Output of a DFT surrogate for real and hypothetical materials (not first-principles results).

We ran ML-r2SCAN with HSE06 band edges on RuB2 on β-Ga2O3(-201) (remark: this method failed a lab check) and found that its n-type SBH is -0.09 eV.
We ran ML-r2SCAN with HSE06 band edges on NbPd3 on 6H-SiC(000-1) (remark: this method failed a lab check) and found that its n-type SBH is 1.00 eV.
We ran ML-r2SCAN with HSE06 band edges on NbRh3 on top of AlGaAs2(001) (remark: this method failed a lab check) and found that its n-type SBH is 0.89 eV.
When ZrRuSi on top of GaN(0001) is calculated with ML-r2SCAN with HSE06 band edges (remark: this method failed a lab check), the n-type SBH is 0.80 eV.
When TiNi2Ga on diamond(110) is calculated with ML-r2SCAN with HSE06 band edges (remark: this method failed a lab check), the n-type SBH is 4.31 eV.
We ran ML-r2SCAN with HSE06 band edges on Re on top of 4H-SiC(0001) (remark: this method failed a lab check) and found that its n-type SBH is 1.54 eV.
We ran ML-r2SCAN with HSE06 band edges on RhIn on top of ZnO(000-1) (remark: this method failed a lab check) and found that its n-type SBH is 0.43 eV.
When Ru2B3 on top of Ge(100) is calculated with ML-r2SCAN with HSE06 band edges (remark: this method failed a lab check), the n-type SBH is 0.56 eV.
We ran ML-r2SCAN with HSE06 band edges on Zr3Si2 on top of diamond(100) (remark: this method failed a lab check) and found that its n-type SBH is 3.95 eV.
We ran ML-r2SCAN with HSE06 band edges on Mg2Au on top of BAs(110) (remark: this method failed a lab check) and found that its n-type SBH is 1.61 eV.
When Sc3CoC4 on top of CdSe(000-1) is calculated with ML-r2SCAN with HSE06 band edges (remark: this method failed a lab check), the n-type SBH is -0.13 eV.
When ZrNi2Ga on top of CdS(000-1) is calculated with ML-r2SCAN with HSE06 band edges (remark: this method failed a lab check), the n-type SBH is 0.34 eV.